Predictions of a model fitted to DFT for known or invented materials.

With ML-r2SCAN+rVV10, we obtain for the (102) surface of AgZn2GaS4 (I-42m) a valence band maximum below the vacuum level of 6.1 eV.
Calculations on a (32̄1̄2)-oriented surface of BiAlF₆ (R3̄) with ML-r2SCAN yield a valence band maximum below the vacuum level of 8.8 eV.